ML-r²SCAN with HSE06's shift gives a-(Nb0.71Ta0.29)2O5 (remark: a learned potential made the glass; this method failed a lab check) an index of refraction (n) for 633 nm light of 2.125. ML-r²SCAN with HSE06's shift gives a-La-Zr-P-O (cation ratio La:Zr:P = 73:17:10) (remark: a learned potential made the glass; this method failed a lab check) an index of refraction (n) for 633 nm light of 2.036. ML-r²SCAN with HSE06's shift gives a-Hf-Lu-O (cation ratio Hf:Lu = 86:14) (remark: a learned potential made the glass; this method failed a lab check) an index of refraction (n) for 633 nm light of 2.074. ML-r²SCAN with HSE06's shift predicts that a-Zn-Ga-Ge-O (cation ratio Zn:Ga:Ge = 57:37:6) (remark: a learned potential made the glass; this method failed a lab check) has an index of refraction (n) for 633 nm light of 1.945. ML-r²SCAN with HSE06's shift predicts that amorphous Ba74Hf19Si7 oxide (remark: a learned potential made the glass; this method failed a lab check) has an index of refraction (n) for 633 nm light of 1.918. ML-r²SCAN with HSE06's shift predicts that a-Ta-Zr-Al-O (cation ratio Ta:Zr:Al = 65:20:15) (remark: a learned potential made the glass; this method failed a lab check) has an index of refraction (n) for 633 nm light of 2.063. ML-r²SCAN with HSE06's shift predicts that a-Ta-Zr-Nb-O (cation ratio Ta:Zr:Nb = 75:13:12) (remark: a learned potential made the glass; this method failed a lab check) has an index of refraction (n) for 633 nm light of 2.125. ML-r²SCAN with HSE06's shift gives a-Si33.8Al4.6O35.7N25.9 (remark: a learned potential made the glass; this method failed a lab check) an index of refraction (n) for 633 nm light of 1.735. ML-r²SCAN with HSE06's shift predicts that amorphous Ge45Ti35Nb20 oxide (remark: a learned potential made the glass; this method failed a lab check) has an index of refraction (n) for 633 nm light of 1.976. ML-r²SCAN with HSE06's shift predicts that a-Si24.4Ge10.6B4.3O29.1N31.6 (remark: a learned potential made the glass; this method failed a lab check) has an index of refraction (n) for 633 nm light of 1.824. ML-r²SCAN with HSE06's shift predicts that a-Zn-In-W-O (cation ratio Zn:In:W = 66:19:15) (remark: a learned potential made the glass; this method failed a lab check) has an index of refraction (n) for 633 nm light of 2.069. ML-r²SCAN with HSE06's shift predicts that a-Si24.4La12.5O54.3N8.8 (remark: a learned potential made the glass; this method failed a lab check) has an index of refraction (n) for 633 nm light of 1.792. ML-r²SCAN with HSE06's shift gives amorphous Ga65Hf35 oxide (remark: a learned potential made the glass; this method failed a lab check) an index of refraction (n) for 633 nm light of 1.952. ML-r²SCAN with HSE06's shift predicts that a-Si-B-Ti-O (cation ratio Si:B:Ti = 44:34:22) (remark: a learned potential made the glass; this method failed a lab check) has an index of refraction (n) for 633 nm light of 1.625. ML-r²SCAN with HSE06's shift predicts that amorphous Ti74Pb17Bi9 oxide (remark: a learned potential made the glass; this method failed a lab check) has an index of refraction (n) for 633 nm light of 2.411. ML-r²SCAN with HSE06's shift gives a-Si-Hf-Ta-O (cation ratio Si:Hf:Ta = 50:28:22) (remark: a learned potential made the glass; this method failed a lab check) an index of refraction (n) for 633 nm light of 1.752. ML-r²SCAN with HSE06's shift predicts that a-Si-W (22 at.% W, balance Si, ρ = 2.268 g/cm³) (remark: a learned potential made the glass; this method failed a lab check) has an index of refraction (n) for 633 nm light of 3.52. ML-r²SCAN with HSE06's shift gives a-La-Hf-Mg-Al-O (cation ratio La:Hf:Mg:Al = 55:23:15:7) (remark: a learned potential made the glass; this method failed a lab check) an index of refraction (n) for 633 nm light of 2.016. ML-r²SCAN with HSE06's shift gives amorphous La60Ta30Pb10 oxide (remark: a learned potential made the glass; this method failed a lab check) an index of refraction (n) for 633 nm light of 2.110. ML-r²SCAN with HSE06's shift gives amorphous Ta66La28Bi6 oxide (remark: a learned potential made the glass; this method failed a lab check) an index of refraction (n) for 633 nm light of 2.097. ML-r²SCAN with HSE06's shift gives amorphous La54Lu39Ti7 oxide (remark: a learned potential made the glass; this method failed a lab check) an index of refraction (n) for 633 nm light of 2.056. ML-r²SCAN with HSE06's shift gives a-Zr-In-Sn-O (cation ratio Zr:In:Sn = 56:24:20) (remark: a learned potential made the glass; this method failed a lab check) an index of refraction (n) for 633 nm light of 2.119. ML-r²SCAN with HSE06's shift gives a-Zn-Hf-Ta-O (cation ratio Zn:Hf:Ta = 63:31:6) (remark: a learned potential made the glass; this method failed a lab check) an index of refraction (n) for 633 nm light of 2.031. ML-r²SCAN with HSE06's shift gives amorphous Fe57Sr29Nb14 oxide (remark: a learned potential made the glass; this method failed a lab check) an index of refraction (n) for 633 nm light of 1.953. ML-r²SCAN with HSE06's shift predicts that amorphous Zn37Si34Sn29 oxide (remark: a learned potential made the glass; this method failed a lab check) has an index of refraction (n) for 633 nm light of 1.813. ML-r²SCAN with HSE06's shift predicts that amorphous Ta65Be27Al8 oxide (remark: a learned potential made the glass; this method failed a lab check) has an index of refraction (n) for 633 nm light of 2.008. ML-r²SCAN with HSE06's shift gives a-Al-Bi-Ti-O (cation ratio Al:Bi:Ti = 47:35:18) (remark: a learned potential made the glass; this method failed a lab check) an index of refraction (n) for 633 nm light of 2.116. ML-r²SCAN with HSE06's shift predicts that a-Al-La-Si-O (cation ratio Al:La:Si = 76:14:10) (remark: a learned potential made the glass; this method failed a lab check) has an index of refraction (n) for 633 nm light of 1.718. ML-r²SCAN with HSE06's shift gives a-Mg-In-Ga-O (cation ratio Mg:In:Ga = 60:28:12) (remark: a learned potential made the glass; this method failed a lab check) an index of refraction (n) for 633 nm light of 1.876. ML-r²SCAN with HSE06's shift predicts that amorphous Ti66Ta34 oxide (remark: a learned potential made the glass; this method failed a lab check) has an index of refraction (n) for 633 nm light of 2.310. ML-r²SCAN with HSE06's shift gives a-In-Mg-Ga-O (cation ratio In:Mg:Ga = 39:35:26) (remark: a learned potential made the glass; this method failed a lab check) an index of refraction (n) for 633 nm light of 1.938. ML-r²SCAN with HSE06's shift gives amorphous Zr86La14 oxide (remark: a learned potential made the glass; this method failed a lab check) an index of refraction (n) for 633 nm light of 2.170.